Estimates, from a fitted model

# ML-estimated hardness [gigapascals]; ML-estimated melting point T_m [K]; ML-estimated enthalpy of formation from the elements [eV/atom]; ML-estimated thermal conductivity [W/(cm K)]
N2.32Mn0.68: 3.21 745 0.34 0.062
CaCu0.52AsAu0.48: 3.29 1383 -0.83 0.020
RhPtCoFe: 2.33 1657 -0.17 0.60
Cd3S2Cl2: 0.75 1057 -0.99 0.011
SeF4: 1.07 250 -1.68 0.013
SnLaSrS3 (space group #62): 2.09 1471 -1.87 0.009
LiBrO3: 2.56 567 -0.74 0.014
Ta0.07Mo0.93B2: 19.1 2628 -0.43 0.61
Cu2C: 6.4 1269 0.46 0.26
Cr2C: 15.3 1942 -0.16 0.10
ScAs6: 3.26 947 -0.36 0.078
BaMgO6Si2: 7.1 1675 -3.32 0.025
Li8TeRu3O13: 6.5 1268 -1.82 0.032
Ti0.54V0.46C: 33.3 2938 -0.78 0.29
La2Ni1.47B0.2Cd: 3.71 1060 -0.35 0.076
Fe3N1.04O0.04: 8.4 1351 -0.10 0.10